Ga2HfNi9 (space group I4_1/amd, tetragonal); ML-DFT-r2SCAN; density of states at the Fermi level 0.61 per eV per atom
LiGdNiF6 (space group P-31c, trigonal); ML-r2SCAN + spin-orbit coupling; energy separation of the spin-split conduction bands 0 meV
AgScPo2 (space group P-3m1, trigonal); ML-r2SCAN+rVV10; predicted electronic band gap Eg with SOC included 0.0 eV
Ba3CoAs2O9 (space group P-3m1), neutral O vacancy; ML-DFT-r2SCAN; change in total cell magnetization due to one vacancy 0.01 μB
Sr4TeSeS2 (space group C2/c, monoclinic); ML-DFT-r2SCAN; ∂Eg/∂p -52 meV/GPa
CaHgZn2O4 (space group I-42m, tetragonal); ML-r2SCAN and HSE06; stiffness coefficient c11 135 GPa
MnNi2ZnN (space group P4/mmm, tetragonal); ML-DFT-r2SCAN; ratio of absorption cross-section to particle volume for a small sphere suspended in water at wavelengths of 400 to 700 nm 17 μm²/μm³
CsLa2OsO6 (space group P2_1/c, monoclinic); ML-r2SCAN and HSE06; frequency of the strongest IR mode 413 1/cm
Sn6Ni2As (space group P-62m, hexagonal); ML-DFT-r2SCAN; −Re(ε)/Im(ε) at a wavelength of 633 nm 0.5
Tm2Fe2CP2 (space group C2/m, monoclinic); ML-DFT-r2SCAN (remark: 4f moments left out); maximum spin moment within an atomic sphere 1.3 μB
CaAl2O2S2 (space group Cccm, orthorhombic); ML-r2SCAN shifted to the HSE06 gap; refractive index at 589 nm 2.0
Ca2Mg4Ge3Si (space group P-4m2, tetragonal); ML-DFT-r2SCAN; absorptance averaged over the solar spectrum in the opaque limit 49 %